Estimated by a model fitted to DFT

wurtzite zinc monoxide, complex formed by N incorporated on the O sublattice and K incorporated on the Zn sublattice by ML-predicted HSE06 => complex binding energy (K$_\text{Zn}^{-}$ + N$_\text{O}^{3+}$ + h⁺ ⇌ (K$_\text{Zn}$–N$_\text{O}$)$^{3+}$, positive means attraction) 2.87 eV
wurtzite aluminium nitride, complex formed by the Al self-interstitial and La incorporated on the Al sublattice by surrogate HSE06 => complex binding energy (neutral pair from neutral constituents, positive means attraction) 0.75 eV
ferroelectric orthorhombic hafnium(IV) oxide, complex formed by Y incorporated on the Hf sublattice and Lu incorporated on the Hf sublattice by ML-HSE06 => complex binding energy (Fermi level at the host's own trapped hole's level, positive means attraction) 0.7 eV
3C-carborundum, complex formed by Na in an interstitial position and Mn incorporated on the C sublattice by ML-predicted HSE06 => complex binding energy (Mn$_\text{C}^{2+}$ + Na$_\text{i}^{+}$ ⇌ (Mn$_\text{C}$–Na$_\text{i}$)$^{3+}$, positive means attraction) -0.43 eV
boron nitride (No. 216), complex formed by Ge incorporated on the B sublattice and Cl incorporated on the N sublattice by ML-HSE06 => complex binding energy (E$_{F}$ at the VBM, positive means attraction) -2.01 eV
wurtzite gallium mononitride (No. 186), complex formed by the N self-interstitial and Be incorporated on the Ga sublattice by surrogate HSE06 => complex binding energy (Be$_\text{Ga}^{0}$ + N$_\text{i}^{2+}$ ⇌ (Be$_\text{Ga}$–N$_\text{i}$)$^{2+}$, positive means attraction) 2.75 eV
hafnon (hafnium(IV) silicate), complex formed by Mg incorporated on the Si sublattice and Al incorporated on the Hf sublattice by ML-predicted HSE06 => complex binding energy (Al$_\text{Hf}^{-}$ + Mg$_\text{Si}^{-}$ ⇌ (Al$_\text{Hf}$–Mg$_\text{Si}$)$^{2-}$, positive means attraction) 0.49 eV
β-trisilicon tetranitride, complex formed by Li in an interstitial position and Lu incorporated on the Si sublattice by ML-estimated HSE06 => complex binding energy (Lu$_\text{Si}^{0}$ + Li$_\text{i}^{+}$ ⇌ (Lu$_\text{Si}$–Li$_\text{i}$)$^{+}$, positive means attraction) 0.51 eV